Q: What does ML-r2SCAN+rVV10 give for a-Hf$_{12.4}$Te$_{9.8}$Ta$_{5.1}$Nb$_{4.4}$O$_{68.3}$ (remark: a learned potential made the glass)?
A: The density (d) is 6.91 g/cm^3.

Task: estimate the ML-hybrid DFT (HSE06) result for a S dopant on a F site (S_F) in scheelite-type SrZnF₄ (remark: further charges may be stable).
Answer: acceptor ionization energy (0/−) 3.90 eV